Rough figures, taken from calculations and perturbed at random.

Within approximate r2SCAN+rVV10 with HSE06 band edges, the CBO (film relative to the substrate) for rock-salt thulium nitride (100) on top of cubic lutetium oxide (100) (remark: 4f levels left out) comes to about -2.10 eV.
Result for silicon-site carbon (C_Si) in beta-Si3N4, approximate HSE06 level, metastable (2−/−) defect level below the bottom of the conduction band: 2.00 eV.
Based on approximate r2SCAN, the metastable (−/0) defect level above the top of the valence band for Zr on Al's site next to interstitial N in wurtzite AlN (P63mc) is estimated at about 4.4 eV.
Evaluating the (0/2+) defect level above the top of the valence band for a vacant oxygen site (Va_O) in hafnon (HfSiO4) with approximate PBE0 gives about 3.9 eV.
Our approximate HSE06 estimate of the E_bind for neutral pair from neutral constituents (positive means attraction) for a pair made of carbon-site nitrogen and carbon-site oxygen (N_C–O_C) in 3C-SiC is -0.52 eV.
In the case of the alumina–Zr3Ni interface (remark: a learned potential made the glass), the unrelaxed work of adhesion from approximate r2SCAN is about 3.6 J m⁻².
Our approximate r2SCAN with HSE06 band edges estimate of the hole barrier height for AuPb2 on top of β-Ga2O3(010) (remark: this method failed its lab check) is about 3.3 eV.
The E_bind for neutral pair from neutral constituents (positive means attraction) obtained with approximate HSE06 for a pair made of zirconium-site aluminum and zirconium-site magnesium (Al_Zr–Mg_Zr) in monoclinic ZrO2 (P21/c) (remark: the host may rearrange around Al_Zr–Mg_Zr(0)) is 0.97 eV.
For a system consisting of Bi on Si's site next to Sb on Si's site in diamond cubic Si (Fd-3m), the approximate r2SCAN lowest total energy found for defects 5.45 Å apart minus that of the nearest pair in the +2 charge state is -0.33 eV.
Within approximate r2SCAN, the E_bind for C_S^{-} + C_S^{0} ⇌ (C_S–C_S)^{-} (positive means attraction) for a pair made of sulfur-site carbon and sulfur-site carbon (C_S–C_S) in molybdenite (MoS2) (P63/mmc) comes to about 1.0 eV.
The approximate r2SCAN number for the E_bind for Si_Ga^{+} + Va_Ga^{3-} ⇌ (Si_Ga–Va_Ga)^{2-} (positive means attraction) of a pair made of gallium-site silicon and a vacant gallium site (Si_Ga–Va_Ga) in InGaZnO4 (P2/m, chemically ordered alloy) (remark: Si_Ga–v_Ga can rearrange into a lower defect; v_Ga can rearrange into a lower defect) is 1.43 eV.
Note on Sn for Si in plane 1 (site 1, with 2 Ti and 5 Si as neighbours) at a contact of amorphous Ti0.62Si0.38 on Si, sample 2: E_seg (bulk → site) with approximate r2SCAN (VASP, relaxed, k points: 4, spin orbit: False) is -0.3 eV.
The short answer is that the approximate r2SCAN+rVV10 with HSE06 band edges VBO (bottom layer relative to the top layer) for a vertical Sb2Te2Se/hafnium diselenide heterostructure of monolayers (remark: this method failed a lab check: barrier for holes) is about -0.49 eV.
At the approximate r2SCAN level, the unrelaxed work of adhesion for crystalline NbTiC2 on amorphous ZrO2 (remark: a learned potential made the glass) is about 1.38 J m⁻².
The value we adopt for the approximate HSE06 (0/+) defect level below the bottom of the conduction band of a pair made of hafnium-site aluminum and hafnium-site titanium (Al_Hf–Ti_Hf) in ferroelectric orthorhombic HfO2 (remark: the host may rearrange around Al_Hf–Ti_Hf(+1)) is 5.97 eV.
Evaluating the upper bound to the energy barrier for migration in three dimensions for diffusion of interstitial hydrogen in MoS2 (P63/mmc, bulk 2H, q = -1) with approximate r2SCAN gives 1.1 eV.
Here the dopant energy at the interface relative to that in bulk In0.5Al0.5As for Fe substituting for Al, Ga or In at the In0.5Al0.5As/In0.5Ga0.5As(001) interface (at a coverage of 1.44 × 10¹⁴ atoms cm⁻²) is given by approximate r2SCAN as about -0.1 eV.
